SrZn2Fe4CoO10 (space group R3m), at 300 K by ML-r²SCAN+U => monoisotopic lattice thermal conductivity 6 W/mK
ScBa2P(3 2 1) surface (space group Fm-3m) by ML-r²SCAN+rVV10 => specific surface energy 0.4 J/m2
Cu2RuCa3(1 0 1) surface (space group I41/amd) by ML-r²SCAN => work function Φ 2.6 eV
NbCu3Te4(0001) surface (space group P3m1) by ML-r²SCAN+rVV10 => specific surface energy 0.4 J/m2
LaMg3(110)/AcBr3(11-20) Schottky contact by ML-r²SCAN+rVV10 with HSE06 band edges (remark: this method failed a lab check) => φ_Bn 0.9 eV
amorphous Si59Ta29Al12 oxynitride with 17% N by an ML model of a learned potential => ρ_mass 4.0 g/cm3
AlGaRe2Ge2(1 0 2) surface (space group P4mm) by ML-r²SCAN => specific surface energy 2.1 J/m2
Tm3N2 (space group Im-3m) by ML-r²SCAN+rVV10 (remark: 4f levels left out) => predicted band gap 0.0 eV
Zr9Tl3CrGe4Bi3B12(0001) surface (space group P-3m1) by ML-r²SCAN => r²SCAN ΔE_ads(S) 0.6 eV
Ta2O5–WO3 glass (48.1 mol% Ta2O5, 51.9 mol% WO3) by ML-r²SCAN+rVV10 (remark: a learned potential made the glass) => mass density ρ_m 6.6 g/cm3
half-Heusler SnPtTh by ML-r²SCAN (remark: without LO-TO splitting) => maximum zone-center phonon frequency (no LO-TO splitting) 139 cm⁻¹
CoPt(001)/CaS(100) Schottky contact, fit 2 by ML-r²SCAN+rVV10 with HSE06 band edges (remark: this method failed a lab check) => φ_Bn 1.0 eV
YCu2/GaSb(110) by ML-r²SCAN => energy per unit interface area -0.6 J/m2
SmPO4(1 0 0) surface (space group I-4) by ML-r²SCAN+rVV10 (remark: 4f levels left out) => IP 7.7 eV
Sc2Mo3Si4 (space group P21/c) by ML-r²SCAN (remark: without LO-TO splitting) => maximum zone-center phonon frequency (no LO-TO splitting) 461 cm⁻¹
TaBiO4 (space group Pnna), interstitial zinc atom (Zn_i) by an ML model of the study of a defect (r²SCAN, against HSE06's band edges) (remark: further charges may be stable) => defect formation energy at mid-gap under the most favorable growth conditions 0.6 eV